Surrogate-model predictions for materials that may not exist.

When the (111) surface of Gd2NBr3 in P-1 is calculated with ML-r2SCAN+rVV10, the surface energy σ is 0.30 J/m2.

When Zr3Cu4Si2 on Si(111) is calculated with ML-DFT (r2SCAN), the areal energy density of the interface is 0.51 J/m2.

We ran ML-DFT (r2SCAN) on hexagonal LiV<sub>3</sub>N<sub>4</sub> in P6<sub>3</sub>/mmc and found that its predicted energy band gap is 0.00 eV.

When orthorhombic CsBaGe<sub>4</sub> in Pnma is calculated with ML-DFT (r2SCAN), the E<sub>f</sub> is -0.37 eV/atom.